formula & symmetry & case & functional & remark & result \\
\hline
Rb2NiVS4 & Fddd & S on Ni's site, in the growth that favours it most & ML-r²SCAN+rVV10 with HSE06 band edges & further charges may be stable & formation energy (E$_{F}$ = E$_{g}$/2) 1.12 eV \\
CaWO4 & I41/a & interstitial H, in the growth that favours it most & ML-r²SCAN with HSE06 band edges & further charges may be stable & formation energy (E$_{F}$ = E$_{g}$/2) 1.02 eV \\
LuAlCO & P63mc & C vacancy, in the growth that favours it most & ML-r²SCAN with HSE06 band edges & further charges may be stable & formation energy (E$_{F}$ = E$_{g}$/2) 1.65 eV \\
ordered Cd$_{0.2}$Zn$_{0.8}$O & #29 & point defect Cd$_{i}$ & an ML model of the study of a defect (r²SCAN, against HSE06's band edges) & further charges may be stable & defect formation energy at mid-gap under the most favorable growth conditions 1.27 eV \\
BaCdTe$_{2}$ & #122 & point defect H$_{i}$, in the growth environment that most promotes this defect & ML-r²SCAN with HSE06 band edges & further charges may be stable & formation energy (E$_{F}$ = E$_{g}$/2) 1.67 eV \\
Sr2TiO4 & I4/mmm & Sc on Ti's site & an ML model of the study of a defect (r²SCAN, against HSE06's band edges) & further charges may be stable & defect formation energy at mid-gap under the most favorable growth conditions -0.07 eV \\
ordered Cd$_{0.2}$Zn$_{0.8}$Te & #119 & point defect Sb$_{Te}$, in the growth environment that most promotes this defect & ML-r²SCAN+rVV10 with HSE06 band edges & further charges may be stable & formation energy (E$_{F}$ = E$_{g}$/2) 0.37 eV \\
Ag$_{2}$Al$_{2}$TeSe$_{3}$ & #5 & point defect V$_{Te}$, in the growth environment that most promotes this defect & ML-r²SCAN with HSE06 band edges & further charges may be stable & formation energy (E$_{F}$ = E$_{g}$/2) 2.35 eV \\
Ba$_{2}$ZnSi$_{2}$O$_{7}$ & #15 & point defect F$_{O}$, in the growth environment that most promotes this defect & ML-r²SCAN with HSE06 band edges & further charges may be stable & formation energy (E$_{F}$ = E$_{g}$/2) 0.61 eV \\
Al$_{2}$Se$_{3}$ & #14 & point defect H$_{i}$ & an ML model of the study of a defect (r²SCAN+rVV10, against HSE06's band edges) & further charges may be stable & defect formation energy at mid-gap under the most favorable growth conditions 1.54 eV \\
ordered ZnTe$_{0.5}$S$_{0.5}$ & #8 & point defect Mg$_{i}$, in the growth environment that most promotes this defect & ML-r²SCAN with HSE06 band edges & further charges may be stable & formation energy (E$_{F}$ = E$_{g}$/2) 2.23 eV \\
Ba7SrTi8O24 & I4mm & Cr on Ti's site & an ML model of the study of a defect (r²SCAN, against HSE06's band edges) & further charges may be stable & defect formation energy at mid-gap under the most favorable growth conditions 0.09 eV \\